Machine-learning estimates, not calculations

Within ML-r²SCAN+rVV10, Pnma IrSi(011) on C2/m NbTe2(10-1) is found to have a work per unit area to separate the interface into two free surfaces of 0.91 J/m².

a film of CdAs2O6(10-10) on ZnSiO3(110) was studied in ML-r²SCAN+rVV10, where its work per unit area to separate the interface into two free surfaces equals 0.9 J/m².